Machine-learning estimates, not calculations

When cubic Cs2PtCl6(110)/cubic K2PtCl6(110) is calculated with ML-estimated r2SCAN+rVV10, the work of separation is 0.3 J/m².
We ran ML-estimated r2SCAN+rVV10 on cubic HfN(100)/cubic Sc3InN(100) and found that its work of separation is 3.7 J/m².
When Sc(0001) on MoN(10−11) is calculated with ML-estimated r2SCAN+rVV10 (remark: this method has passed no lab check, and failed one on pairs that react), the work of separation is 4.1 J/m².
We ran ML-estimated r2SCAN+rVV10 on cubic TbAs(100)/cubic Nb3Au(100) and found that its work of separation is 2.3 J/m².
We ran ML-estimated r2SCAN+rVV10 on P63/mmc Sm(0001) on Cmcm CaSO4(100) (remark: this method failed a lab check: work of separation) and found that its work of separation is 1.1 J/m².
When tetragonal Zr2Ni(101)/hexagonal La(0001) is calculated with ML-estimated r2SCAN+rVV10, the work of separation is 2.5 J/m².
When cubic Pd13Te3(100)/cubic TiPtSn(100) is calculated with ML-estimated r2SCAN+rVV10 (remark: this method failed a lab check: work of separation), the work of separation is 3.4 J/m².
We ran ML-estimated r2SCAN+rVV10 on tetragonal MnPt(110)/cubic SrPd2(110) and found that its work of separation is 2.9 J/m².
We ran ML-estimated r2SCAN+rVV10 on Fm-3m NiSi2(111) on I4mm BaSrTi2O6(100) [perovskite (110)] (remark: this method failed a lab check: work of separation) and found that its work of separation is 1.3 J/m².
We ran ML-estimated r2SCAN+rVV10 on cubic ScS(100)/tetragonal Hf2Ge(101) and found that its work of separation is 1.5 J/m².
When orthorhombic LaRh(010)/cubic LiI(100) is calculated with ML-estimated r2SCAN+rVV10 (remark: this method failed a lab check: work of separation), the work of separation is 0.4 J/m².
When orthorhombic MgB7(001)/orthorhombic SrZnO2(001) is calculated with ML-estimated r2SCAN+rVV10, the work of separation is 2.4 J/m².
When hexagonal Mo2GaC(0001)/hexagonal K3Sb(10-10) is calculated with ML-estimated r2SCAN+rVV10 (remark: this method failed a lab check: work of separation), the work of separation is 1.2 J/m².
We ran ML-estimated r2SCAN+rVV10 on cubic YIr2(111)/cubic Ag(111) and found that its work of separation is 2.5 J/m².
We ran ML-estimated r2SCAN+rVV10 on Cmcm NiB(110) on P63mc MoN(10-11) and found that its work of separation is 3.8 J/m².
When Mg(0001) on ZnF2(110) is calculated with ML-estimated r2SCAN+rVV10 (remark: this method failed a lab check: a work of adhesion's change between two substrates), the work of separation is 1.2 J/m².